Approximate values: calculated results with some random noise added.

Q: What is the approximate r²SCAN energy relative to the main interface site (as an interstitial, in the interface) for interstitial Cu at the Al0.25Ga0.75As/GaAs(001) interface (areal density 1.56 × 10¹⁴ cm⁻²)? A: about 0.00 eV.
What does approximate HSE give for the energy relative to the main interface site (in place of Si, in the first atomic layer of Si0.5Ge0.5) of substitutional N on Ge or Si sites at the Si0.5Ge0.5/Si(001) interface (areal density 1.69 × 10¹⁴ cm⁻²) (remark: another sort of site lies lower; the alloy is an ordered stand-in)? 0.1 eV.
The short answer is that the approximate r²SCAN energy relative to the main interface site (in place of Ga, in the fifth atomic layer of GaN) for Mn incorporated on Al or Ga sites at the Al0.25Ga0.75N/GaN(0001) heterojunction interface (areal density 2.85 × 10¹⁴ cm⁻²) is about 0.08 eV.
Entry for substitutional As on Ge or Si sites at the Ge/Si0.25Ge0.75(001) interface (areal density 1.59 × 10¹⁴ cm⁻²) (remark: the alloy is an ordered stand-in): approximate r²SCAN energy relative to the main interface site (in place of Ge, in the third atomic layer of Si0.25Ge0.75) = about -0.03 eV.
The approximate HSE value of the energy relative to the main interface site (in place of Ge, in the interior of Si0.5Ge0.5) for substitutional N on Ge or Si sites at the Si0.5Ge0.5/Si(110) interface (areal density 1.19 × 10¹⁴ cm⁻²) (remark: another sort of site lies lower; the alloy is an ordered stand-in) is about -0.04 eV.
[approximate HSE] The energy relative to the main interface site (in place of As, in the interior of GaAs) for Al0.5Ga0.5As on (001) GaAs with Sb substitution for As at the interface (areal density 1.56 × 10¹⁴ cm⁻²) is 0.02 eV.
With the approximate r²SCAN functional, the energy relative to the main interface site (in place of Si, in the sixth atomic layer of Si) for substitutional Mg on Ge or Si sites at the Si0.5Ge0.5/Si(111) interface (areal density 1.95 × 10¹⁴ cm⁻²) (remark: the alloy is an ordered stand-in) works out to about 0.52 eV.
What does approximate HSE give for the energy relative to the main interface site (in place of N, in the first atomic layer of In0.25Ga0.75N) of In0.25Ga0.75N on (0001) GaN with P substitution for N at the interface (areal density 2.85 × 10¹⁴ cm⁻²)? about 0.01 eV.
The entry for substitutional Se on Ge or Si sites at the Ge/Si0.25Ge0.75(001) interface (areal density 1.59 × 10¹⁴ cm⁻²) (remark: the alloy is an ordered stand-in) records the approximate r²SCAN energy relative to the main interface site (in place of Si, in the sixth atomic layer of Si0.25Ge0.75) as about 0.15 eV.
The approximate r²SCAN data give the energy relative to the main interface site (in place of As, in the fourth atomic layer of GaAs) for O in place of As at the interface of In0.25Ga0.75As on GaAs(001) (1.56×10¹⁴ per cm²) as 0.3 eV.
Approximate r²SCAN predicts the energy relative to the main interface site (in place of Ge, in the first atomic layer of Ge) for carbon occupying the germanium site at the interface of GaAs grown on (110)-oriented germanium (areal density 1.46 × 10¹⁴ cm⁻²) to be about 0.06 eV.
At the approximate r²SCAN level, the energy relative to the main interface site (in place of Si, in the interior of Si0.25Ge0.75) for In in place of Ge or Si at the interface of Ge on Si0.25Ge0.75(001) (1.59×10¹⁴ per cm²) (remark: the alloy is an ordered stand-in) is about 0.11 eV.
For antimony occupying the germanium site at the interface of GaAs grown on (001)-oriented germanium (areal density 1.55 × 10¹⁴ cm⁻²), the energy relative to the main interface site (in place of Ge, in the interior of Ge) at the approximate HSE level of theory is 0.09 eV.
With approximate r²SCAN, the energy relative to the main interface site (in place of Ga, in the fourth atomic layer of GaAs) for Sn incorporated on Al or Ga sites at the AlAs/GaAs(001) heterojunction interface (areal density 1.56 × 10¹⁴ cm⁻²) is 0.04 eV.
For reference, the approximate r²SCAN energy relative to the main interface site (in place of Ge, in the first atomic layer of Ge) for Pb in place of Ge or Si at the interface of Ge on Si(001) (1.69×10¹⁴ per cm²) is about 0.09 eV.
The approximate r²SCAN value of the energy relative to the main interface site (in place of Si, in the second atomic layer of Si) for the Ge/Si(001) heterojunction with Be on an interfacial Ge or Si site (areal density 1.69 × 10¹⁴ cm⁻²) is about 0.8 eV.
